Estimated by a model fitted to DFT

When migration of the beryllium interstitial in SiC (carborundum) [#216] (3C, q=0) is calculated with surrogate r²SCAN, the migration barrier is 2 eV.